Estimated by a model fitted to DFT

Formula & Space group & Case & Theory & Result \\
\hline
monoclinic ZrO2 & P21/c & Mn on Zr's site next to a vacancy of O & surrogate HSE06 & pair binding energy for neutral defects (> 0 is attractive) 4.42 eV \\
diamond cubic Si & Fd-3m, #227 & defect pair of a substitutional Pd dopant and a substitutional C dopant & surrogate HSE06 & pair binding energy for neutral defects (> 0 is attractive) 0.62 eV \\
wurtzite GaN & P63mc & Hf on Ga's site next to S on N's site & surrogate HSE06 & pair binding energy for Hf_Ga^+ + S_N^+ → (Hf_Ga–S_N)^2+ (> 0 is attractive) -0.75 eV \\
monoclinic HfO2 & P21/c & Be on Hf's site next to Si on Hf's site & ML-estimated HSE06 & pair binding energy for Be_Hf^0 + Si_Hf^0 → (Be_Hf–Si_Hf)^0 (> 0 is attractive) 1.28 eV \\
wurtzite AlN & - & defect pair of a Ta dopant on an Al site and a B dopant on an Al site & estimated HSE06 & pair binding energy for B_Al^0 + Ta_Al^0 → (B_Al–Ta_Al)^0 (> 0 is attractive) 0.5 eV \\
4H-SiC & P63mc, #186 & defect pair of interstitial Co and a Mg dopant on a Si site & surrogate HSE06 & pair binding energy for E_F at the VBM (> 0 is attractive) 0.97 eV \\
sapphire (Al2O3) & - & defect pair of interstitial Cl and a Sn dopant on an Al site & ML-HSE06 & pair binding energy for Sn_Al^+ + Cl_i^0 → (Sn_Al–Cl_i)^+ (> 0 is attractive) 0.24 eV \\